Q: What does ML-r²SCAN give for Sr$_2$Au$_3$Zn$_4$Al (space group P$\bar{4}$m2)?
A: The elastic constant (C66) is 15 GPa.

Q: What does ML-r²SCAN give for Sc2AuAs (space group Amm2)?
A: The mean sound speed is 2.8 km/s.

Task: estimate the ML-r²SCAN result for Rb$_3$SmF$_6$ (space group P2$_1$/c).
Answer: distance to the next conduction band 1.1 eV

Task: estimate the ML-r²SCAN result for Ba$_3$Ca$_2$Ga$_6$Si$_2$Ag$_4$ (space group P4$_2$/mnm).
Answer: unscreened plasma energy of free electrons 3.2 eV